Estimated by a model fitted to DFT

estimated r²SCAN+rVV10 predicts that Pm-3m NbRh3(110) on Cmcm NiB(111) has an interfacial work of separation of 4.14 J/m².

estimated r²SCAN+rVV10 gives ZrRu (110) on a MgAg (100) substrate an interfacial work of separation of 2.55 J/m².

estimated r²SCAN+rVV10 predicts that HfSi (110) on a ScNbO4 (110) substrate (remark: this method failed a lab check: work of separation) has an interfacial work of separation of 1.55 J/m².

estimated r²SCAN+rVV10 predicts that MgBe2N2 (0001) on a BeTe (111)B substrate has an interfacial work of separation of 0.76 J/m².

estimated r²SCAN+rVV10 gives LiPd (10-10) on a Ca2Ge (100) substrate (remark: this method failed a lab check: work of separation) an interfacial work of separation of 1.73 J/m².

estimated r²SCAN+rVV10 predicts that CaNb2O6 (010) on an In2O3 (110) substrate has an interfacial work of separation of 1.34 J/m².

estimated r²SCAN+rVV10 gives Mo2C (101) on a Pt2Te3 (0001) substrate an interfacial work of separation of 2.07 J/m².

estimated r²SCAN+rVV10 predicts that Fm-3m YH2(110) on Cmcm TiSi2(021) has an interfacial work of separation of 2 J/m².

estimated r²SCAN+rVV10 predicts that NdZn (110) on a TbNiSb (110) substrate (remark: this method failed a lab check: work of separation) has an interfacial work of separation of 2.23 J/m².

estimated r²SCAN+rVV10 gives InN (10-10) on an AlInN2 (100) [wurtzite (11-20)] substrate an interfacial work of separation of 1.99 J/m².

estimated r²SCAN+rVV10 predicts that Li2O (111) on a Zr2N2S (0001) substrate has an interfacial work of separation of 0.41 J/m².

estimated r²SCAN+rVV10 gives TbAs (100) on a TmIn3 (100) substrate an interfacial work of separation of 1.39 J/m².

estimated r²SCAN+rVV10 gives Zr5Te6 (10-10) on a Zn (0001) substrate an interfacial work of separation of 0.72 J/m².

estimated r²SCAN+rVV10 predicts that PdF4 (010) on a Cs2GeF6 (111) substrate has an interfacial work of separation of 0.31 J/m².

estimated r²SCAN+rVV10 predicts that C2/c LaNbO4(010) on Cmc21 Rb2S3(010) has an interfacial work of separation of 0.66 J/m².

estimated r²SCAN+rVV10 gives PtCoO2 (01-12) on a ZrGe2 (021) substrate an interfacial work of separation of 1.95 J/m².

estimated r²SCAN+rVV10 predicts that NbAu2 (11-20) on an InSe (0001) [P-6m2] substrate (remark: this method failed a lab check: work of separation) has an interfacial work of separation of 0.91 J/m².

estimated r²SCAN+rVV10 gives YRh2 (110) on a SiC (110) [F-43m] substrate (remark: this method failed a lab check: work of separation) an interfacial work of separation of 3.87 J/m².

estimated r²SCAN+rVV10 predicts that ZrB12 (100) on a Bi2Ir2O7 (100) substrate has an interfacial work of separation of 2.71 J/m².

estimated r²SCAN+rVV10 predicts that Ir2P (100) on an YbHg (110) substrate has an interfacial work of separation of 3.59 J/m².

estimated r²SCAN+rVV10 predicts that Co2AlSi2 (11-20) on a SrRuO3 (100) substrate has an interfacial work of separation of 2.22 J/m².

estimated r²SCAN+rVV10 predicts that ZrAl3 (001) on a B6P (10-11) substrate (remark: this method failed a lab check: work of separation) has an interfacial work of separation of 2.74 J/m².

estimated r²SCAN+rVV10 predicts that hexagonal NbN (10-10) on a PdS (100) substrate (remark: this method failed a lab check: work of separation) has an interfacial work of separation of 1.07 J/m².

estimated r²SCAN+rVV10 predicts that Cu3NbS4 (100) on a hexagonal GaN (11-20) substrate has an interfacial work of separation of 1.17 J/m².

estimated r²SCAN+rVV10 predicts that Fm-3m TaN(100) on P213 RuGe(100) (remark: this method failed a lab check: work of separation) has an interfacial work of separation of 3.02 J/m².

estimated r²SCAN+rVV10 predicts that Ag (110) on a Sc2C (0001) substrate has an interfacial work of separation of 2.6 J/m².

estimated r²SCAN+rVV10 predicts that V3Si (111) on a TaS2 (0001) substrate has an interfacial work of separation of 2.92 J/m².

estimated r²SCAN+rVV10 predicts that Rh2P (111) on a BaSe (100) substrate (remark: this method failed a lab check: work of separation) has an interfacial work of separation of 1.06 J/m².

estimated r²SCAN+rVV10 gives tetragonal ZrO2 (001) on a GeSb2Te4 (0001) substrate an interfacial work of separation of 0.33 J/m².

estimated r²SCAN+rVV10 gives the Ti (0001)/cubic perovskite-type SrVO3 (110) interface (remark: this method has passed no lab check, and failed one on pairs that react) an interfacial work of separation of 3.45 J/m².

estimated r²SCAN+rVV10 predicts that ZnRh2O4 (110) on a RbAu (110) substrate has an interfacial work of separation of 1.73 J/m².

estimated r²SCAN+rVV10 gives cubic BN (110) on a SiC (110) [F-43m] substrate an interfacial work of separation of 1.89 J/m².